At the ML-r2SCAN meta-GGA level, Li2CrVSe4 (P2/m) shows a cohesive energy per atom with spin-orbit coupling (SOC) of 3.77 eV/atom. At the ML-r²SCAN+rVV10 level, BaCaMnTe3 (#63) shows a cohesive energy per atom with spin-orbit coupling (SOC) of 3.96 eV/atom. According to ML-r2SCAN meta-GGA, La2PdGa8 (#123) has a cohesive energy per atom with spin-orbit coupling (SOC) of 3.60 eV/atom. At the ML-r²SCAN+rVV10 level, Li2SiTe4 (#62) shows a cohesive energy per atom with spin-orbit coupling (SOC) of 2.95 eV/atom. According to ML-r2SCAN meta-GGA, La5Hf2InSi4Ni6 (#11) has a cohesive energy per atom with spin-orbit coupling (SOC) of 5.09 eV/atom. At the ML-r2SCAN meta-GGA level, Cu4SnSb (#216) shows a cohesive energy per atom with spin-orbit coupling (SOC) of 3.36 eV/atom. According to ML-r²SCAN+rVV10, BaAgAuBi2 (#11) has a cohesive energy per atom with spin-orbit coupling (SOC) of 3.22 eV/atom. At the ML-r2SCAN meta-GGA level, YScSbRh3 (I-42m) shows a cohesive energy per atom with spin-orbit coupling (SOC) of 5.30 eV/atom. At the ML-r2SCAN meta-GGA level, TiV2PtC (#123) shows a cohesive energy per atom with spin-orbit coupling (SOC) of 6.11 eV/atom. According to ML-r2SCAN meta-GGA, CaGa4Rh (#51) has a cohesive energy per atom with spin-orbit coupling (SOC) of 3.63 eV/atom. According to ML-r2SCAN meta-GGA, Sc4Cr2Ge3N3 (#15) has a cohesive energy per atom with spin-orbit coupling (SOC) of 5.21 eV/atom. At the ML-r2SCAN meta-GGA level, LaGaV2O8 (#164) shows a cohesive energy per atom with spin-orbit coupling (SOC) of 5.96 eV/atom. At the ML-r²SCAN+rVV10 level, Cs2GeI2Cl4 (#139) shows a cohesive energy per atom with spin-orbit coupling (SOC) of 2.93 eV/atom. According to ML-r2SCAN meta-GGA, Sn5HfAu4 (#123) has a cohesive energy per atom with spin-orbit coupling (SOC) of 3.65 eV/atom. According to ML-r2SCAN meta-GGA, LaPdGa (#62) has a cohesive energy per atom with spin-orbit coupling (SOC) of 4.48 eV/atom. According to ML-r2SCAN meta-GGA, M'-gadolinium orthotantalate has a cohesive energy per atom with spin-orbit coupling (SOC) of 7.29 eV/atom. According to ML-r2SCAN meta-GGA, HfTaMn2Rh2Zr2 (#115) has a cohesive energy per atom with spin-orbit coupling (SOC) of 5.68 eV/atom. According to ML-r²SCAN+rVV10, Si2Hg3S3O9 (#143) has a cohesive energy per atom with spin-orbit coupling (SOC) of 4.23 eV/atom. At the ML-r2SCAN meta-GGA level, Ti2InC (#194) shows a cohesive energy per atom with spin-orbit coupling (SOC) of 5.60 eV/atom. At the ML-r2SCAN meta-GGA level, Sr2La3Y4Au24 (#107) shows a cohesive energy per atom with spin-orbit coupling (SOC) of 4.28 eV/atom. According to ML-r2SCAN meta-GGA, AgCuCo4 (#42) has a cohesive energy per atom with spin-orbit coupling (SOC) of 4.07 eV/atom. At the ML-r2SCAN meta-GGA level, La2PdS (Cmcm) shows a cohesive energy per atom with spin-orbit coupling (SOC) of 5.32 eV/atom. According to ML-r²SCAN+rVV10, Nd6ErTe8 (#225) has a cohesive energy per atom with spin-orbit coupling (SOC) of 4.90 eV/atom. According to ML-r²SCAN+rVV10, La3GeP (Cmcm) has a cohesive energy per atom with spin-orbit coupling (SOC) of 5.14 eV/atom. According to ML-r2SCAN meta-GGA, YRh2Zn (#62) has a cohesive energy per atom with spin-orbit coupling (SOC) of 4.71 eV/atom. According to ML-r2SCAN meta-GGA, TaNb3Ti4 (#47) has a cohesive energy per atom with spin-orbit coupling (SOC) of 5.60 eV/atom. According to ML-r2SCAN meta-GGA, Li4La2GePt4 (P3m1) has a cohesive energy per atom with spin-orbit coupling (SOC) of 4.36 eV/atom. According to ML-r2SCAN meta-GGA, AlAg6Te3Pd6Pt12 (#25) has a cohesive energy per atom with spin-orbit coupling (SOC) of 4.24 eV/atom. At the ML-r2SCAN meta-GGA level, ScNiZr (Imma) shows a cohesive energy per atom with spin-orbit coupling (SOC) of 5.07 eV/atom. According to ML-r²SCAN+rVV10, SbP2 (#12) has a cohesive energy per atom with spin-orbit coupling (SOC) of 3.20 eV/atom. At the ML-r2SCAN meta-GGA level, Sc8Ni3Ir3Pt6 (#26) shows a cohesive energy per atom with spin-orbit coupling (SOC) of 5.80 eV/atom. According to ML-r2SCAN meta-GGA, Zr6MoZn (#139) has a cohesive energy per atom with spin-orbit coupling (SOC) of 5.14 eV/atom.